Formula	Symmetry	Method	Shear modulus [GPa]
TaNb5VSe7	Pm, no. 6	ML-r²SCAN+rVV10	59